Li7Mn4As3PdO18 in P2/c by ML-HSE06, on the structure from r2SCAN+U → ion-clamped dielectric constant 3.78
1L GaTe contacted by PtTe2 by ML-r2SCAN+rVV10 → unrelaxed interfacial cleavage energy 0.24 J m-2
AlTa4S8 in Pmmm, orthorhombic by ML-r2SCAN+rVV10 → heat of formation -1.23 eV/atom
Hf17Te39Se44 glass by ML-r2SCAN+rVV10 (remark: a learned potential made the glass) → volumetric mass density 6.01 g/cm³
Pm-3m LaAlO3 (110) deposited on P6_3/mmc MoTe2 (0001) by ML-r2SCAN+rVV10 with HSE06 band edges → valence band offset (LaAlO3 relative to MoTe2) -2.30 eV
crystalline Hf3TaN4 on amorphous Al2O3 by ML-r²SCAN (remark: a learned potential made the glass; this method failed a lab check) → effective work function 4.93 eV
Zr3Si2/6H-SiC (000-1) interface by ML-r2SCAN with HSE06 band edges (remark: this method failed a lab check) → electron barrier height 0.99 eV
Ca in P6/mmm, hexagonal, dilute W impurity by ML-r²SCAN → solution energy E_sol (elemental solute reference) 2.27 eV
Sb21Ge10S69 glass by an ML model of a learned potential → volumetric mass density 3.29 g/cm³
Ba2SrTeO6 in R-3, rhombohedral, barium-site potassium by ML-DD-RSH-CAM (remark: further charges may be stable) → acceptor level (0/-) above Ev 1.87 eV
CaHfTiO5 in C222 by ML-r²SCAN (remark: without LO-TO splitting) → highest phonon wavenumber at q = 0 (without LO–TO splitting) 823 1/cm
Si1−xGex (x = 0.84375)/Si1−xGex (x = 0.75) heterojunction, coherently strained to (001)-oriented Si0.25Ge0.75 by ML-HSE06 + spin-orbit coupling (remark: this method failed a lab check) → conduction band offset (Si0.25Ge0.75 relative to Si0.15625Ge0.84375) -0.06 eV
Ca3Co2O5Cl2 in Imm2, orthorhombic by ML-HSE06 → ion-clamped dielectric constant 4.62
SrLu4Be2B2RhO14 in P-1, triclinic by ML-r²SCAN → shear modulus 81 GPa
HgxZn1−xS (x = 0.5625)/GaAs1−xSbx (x = 0.25) heterojunction, coherently strained to (110)-oriented Al0.25Ga0.75P by ML-HSE06 + spin-orbit coupling (remark: this method failed a lab check) → conduction band offset (GaAs0.75Sb0.25 relative to Hg0.5625Zn0.4375S) 0.62 eV
C10H14BrO5P in P2_1, monoclinic by ML-r2SCAN+rVV10 → CBM effective mass 6.3 m_0